Estimated by a model fitted to DFT

P-3m1 Sb2Te(0001) on Cmcm ScSi(001) was studied in ML-r2SCAN+rVV10, where its work of separation (WoS) equals 0.94 J m⁻². Pnma IrSi(011) on Pmmn Cu3Ge(100) was studied in ML-r2SCAN+rVV10, where its work of separation (WoS) equals 2.5 J m⁻². cubic LuNiSb(110) on a hexagonal NaO(101̄0) substrate was studied in ML-r2SCAN+rVV10, where its work of separation (WoS) equals 2.09 J m⁻². orthorhombic CaTi₂O₄(021) on a fcc Al(110) substrate was studied in ML-r2SCAN+rVV10, where its work of separation (WoS) equals 2.59 J m⁻². P63/mmc Co(0001) on Fd-3m LuIr2(111) was studied in ML-r2SCAN+rVV10, where its work of separation (WoS) equals 3.84 J m⁻². Within ML-r2SCAN+rVV10, orthorhombic Cu₃Sn(001) on an orthorhombic YGe(010) substrate is found to have a work of separation (WoS) of 2.17 J m⁻². Within ML-r2SCAN+rVV10, cubic SrS(100) on a tetragonal Si₃Ge(210) [diamond structure (310)] substrate is found to have a work of separation (WoS) of 0.68 J m⁻². the Na(110)/B-type pentoxide-structured Nb₂O₅(111) interface was studied in ML-r2SCAN+rVV10 (remark: this method failed a lab check: a work of adhesion's change between two substrates), where its interfacial cleavage energy equals 1.34 J m⁻². C49 ZrSi₂(010) on a chalcopyrite CaGeN₂(100) substrate was studied in ML-r2SCAN+rVV10 (remark: this method failed a lab check: work of separation), where its work of separation (WoS) equals 2.92 J m⁻². Within ML-r2SCAN+rVV10, hexagonal WC(101̄0) on a cubic PbS(100) substrate (remark: this method failed a lab check: work of separation) is found to have a work of separation (WoS) of 1.46 J m⁻². Within ML-r2SCAN+rVV10, L12 Ni₃Si(100) on a rock-salt TmN(100) substrate (remark: this method failed a lab check: work of separation) is found to have a work of separation (WoS) of 3.22 J m⁻². Pm-3m CsPbBr3(100) on C2/c Ba2ZnO3(001) was studied in ML-r2SCAN+rVV10, where its work of separation (WoS) equals 1.12 J m⁻².